Machine-learning estimates for real and hypothetical materials (not calculations).

Crystal & Symmetry & Case & Functional & Remark & Result \\
\hline
melt-quenched amorphous Si$_{0.87}$Al$_{0.1}$Mg$_{0.03}$O$_{1.92}$ & - & - & ML-r2SCAN & a learned potential made the glass & energy of formation per atom -2.9 eV atom⁻¹ \\
K6SeS2 & Immm & F on S's site & ML-r2SCAN+rVV10 with HSE06 band edges & further charges may be stable & charge-state transition level (0/1-) referenced to the VBM 3.2 eV \\
PtGa$_4$O$_8$ (platinum gallium oxide) & C2/m & - & ML-r2SCAN+rVV10 & - & estimated band-gap energy 2.2 eV \\
melt-quenched amorphous GaLaO$_x$N$_y$ (Ga:La = 63:37, O:N = 78:22) & - & - & ML-HSE06 & a learned potential made the glass & estimated E$_g$ (with band tails) 3.6 eV \\
Pt$_3$CTe & R$\bar{3}$ & (10$\bar{1}$4) slab & ML-r2SCAN+rVV10 & - & work function 4.8 eV \\
HgH$_6$C$_4$N$_8$ & R$\bar{3}$ & - & ML-r2SCAN+rVV10 & - & hole mass 4 m_e \\
AuAl$_2$/CdSe (0001) Schottky junction & - & - & ML-r2SCAN & - & interface energy per unit area 0.4 J/m2 \\
melt-quenched amorphous GeYO$_x$N$_y$ (Ge:Y = 91:9, O:N = 93:7) & - & - & an ML model of a learned potential & - & ρ 3.6 g/cm3 \\
C$_{14}$H$_{12}$MnN$_2$O$_4$Cr & P$\bar{1}$ & - & ML-r2SCAN+rVV10 & - & average electron effective mass 9 m_e \\
crystalline Ti3Hf on amorphous HfSiO4 with 4.5 O/nm² between them & - & - & ML-r2SCAN & a learned potential made the glass; this method failed a lab check & WF_eff 3.9 eV \\
SrF$_2$ (110) (Fm$\bar{3}$m)/MgGeP$_2$ (100) (I$\bar{4}$2d) heterointerface & - & - & ML-r2SCAN+rVV10 with HSE06 band edges & - & VBO (SrF$_2$ relative to MgGeP$_2$) -5.2 eV \\
Lu$_2$WO$_6$ (100) (P2/c) on a Zr (0001) (P6$_3$/mmc) substrate & - & - & ML-r2SCAN+rVV10 & this method failed a lab check & ideal work of separation 2.7 J/m2 \\
YCo3V9 & R32 & - & ML-r2SCAN & - & estimated band-gap energy 0.0 eV \\
intermetallic SrPdGaSn & R3m & (0001) slab & ML-r2SCAN & - & work function 2.2 eV \\
amorphous As94Sr6 oxide & - & - & an ML model of a learned potential & - & ρ 3.6 g/cm3 \\
amorphous As31Bi17Ge14Se27S11 & - & - & ML-r2SCAN+D3 & a learned potential made the glass & estimated band gap (tail states excluded) 1.4 eV \\
InSe (0001) (P6$_3$/mmc)/CaTe (100) (Fm$\bar{3}$m) heterointerface & - & - & ML-r2SCAN+rVV10 with HSE06 band edges & - & VBO (InSe relative to CaTe) -1.0 eV \\
Li (110)/Sr-ended SrHfO$_3$ (101) (orthorhombic perovskite type) stack & - & - & ML-r2SCAN+rVV10 & this method failed a lab check & ideal work of separation 1.0 J/m2 \\
LaP$_3$O$_9$·3H$_2$O & P$\bar{6}$ & - & ML-HSE06 & - & estimated band-gap energy 7.4 eV \\
I4/mcm TiSb2(110) on F-43m AlP(100) & - & - & ML-r2SCAN+rVV10 with HSE06 band edges & this method failed a lab check & barrier height Φ$_{Bn}$ 0.8 eV \\
melt-quenched amorphous MgSiLaO$_x$N$_y$ (Mg:Si:La = 49:43:8, O:N = 79:21) & - & - & ML-HSE06 & a learned potential made the glass & estimated E$_g$ (with band tails) 4.3 eV \\
amorphous As14Ga8Sb9Se69 & - & - & ML-HSE06 & a learned potential made the glass & estimated band gap (tail states excluded) 1.8 eV \\
γ-disodium hexafluorozirconate & - & $\mathrm{O_{F}}$ defect & ML-HSE06 & further charges may be stable & charge-state transition level (0/1-) referenced to the VBM 4.3 eV \\
aluminum nitride (AlN) & P6$_3$mc & $\mathrm{Hf_{Al}}$ defect & ML-DD-RSH-CAM & further charges may be stable & charge-state transition level (0/1-) referenced to the VBM 6.3 eV \\